Calculated results with some random noise added

We ran approximate HSE06 hybrid DFT on a Ti–H defect pair (Ti_Hf–H_i) in monoclinic HfO2 [P2_1/c] and found that its E(+/0) - E_VBM is 3.06 eV.
When Be on Al's site next to S on N's site in wurtzite AlN [P63mc] is calculated with approximate HSE06 hybrid DFT, the pair binding energy for Be_Al (q = -1) + S_N (q = +1) -> (Be_Al–S_N) (q = 0) (positive if bound) is 1.08 eV.
When Ta migration by the interstitial mechanism in SiC [F-43m] (3C, charge +4, unpaired electrons: 1) is calculated with approximate HSE06 hybrid DFT, the 3D migration barrier is 1.99 eV.
We ran approximate HSE06 hybrid DFT on a F–vacancy defect pair (F_O–V_Zr) in monoclinic ZrO2 [P2_1/c] (remark: the host may rearrange around F_O–v_Zr(0); F_O–v_Zr can rearrange into a lower defect; the host may rearrange around v_Zr(0); v_Zr can rearrange into a lower defect) and found that its pair binding energy for neutral pair from neutral constituents (positive if bound) is 3.34 eV.
When a W–vacancy defect pair (W_Hf–V_Zr) in ordered Hf0.5Zr0.5O2 [Pc] (an ordered alloy) is calculated with approximate HSE06 hybrid DFT (remark: some electrons of W_Hf–v_Zr(-7) may be the host's own; W_Hf–v_Zr(-7) may not be converged; some electrons of W_Hf(-3) may be the host's own; v_Zr can rearrange into a lower defect; a level of W_Hf–v_Zr may be missing), the pair binding energy for W_Hf (q = -3) + V_Zr (q = -4) -> (W_Hf–V_Zr) (q = -7) (positive if bound) is -1.26 eV.